Machine-learning estimates, not calculations

- rhombohedral MgAl2Se4(0001)/cubic BeS(110) interface: estimated r2SCAN+rVV10 work of separation 0.22 J/m²